These calculated values have been blurred a little, so none is exact

[approximate HSE06] theta-Al2O3 (space group C2/m), vacancy of O next to interstitial H (remark: the atom fills the vacancy): (+/−) thermodynamic transition level above the valence band edge = 5.19 eV
[approximate HSE06] α-quartz SiO2, Vac_Si–Li_i center (remark: the host may rearrange around v_Si–Li_i(+1); the host may rearrange around v_Si–Li_i(0)): (+/0) thermodynamic transition level above the valence band edge = 1.89 eV